Estimated by a model fitted to DFT

Q: What does ML-r²SCAN+rVV10 give for P63/mmc Dy(0001) on P63/mmc LiO(10-10) (remark: this method failed a lab check: work of separation)?
A: The separation work is 5.88 J/m^2.

Task: estimate the ML-r²SCAN+rVV10 result for Rh(001) on NiSi2(110) (fluorite structure) (remark: this method has passed no lab check, and failed one on pairs that react).
Answer: ideal work of separation (W_sep) 4.71 J/m^2

Q: What does ML-r²SCAN+rVV10 give for a Fe(110)/Ti2C(100) stack?
A: The separation work is 3.88 J/m^2.

Q: What does ML-r²SCAN+rVV10 give for a Pt2Ge3(100)/VIr3(110) stack?
A: The separation work is 4.23 J/m^2.

Task: estimate the ML-r²SCAN+rVV10 result for a Mo2N(101)/Na(110) stack.
Answer: separation work 1.36 J/m^2

Q: What does ML-r²SCAN+rVV10 give for Fm-3m Rh(100) on R-3c LaAlO3(10-11) (remark: this method failed a lab check: work of separation)?
A: The separation work is 1.15 J/m^2.

Q: What does ML-r²SCAN+rVV10 give for a CaS(100)/hexagonal CdS(10-10) stack?
A: The separation work is 0.55 J/m^2.

Q: What does ML-r²SCAN+rVV10 give for La(001)/pseudobrookite-structured Ta3N5(011) (remark: this method failed its lab check)?
A: The ideal work of separation (W_sep) is 2.52 J/m^2.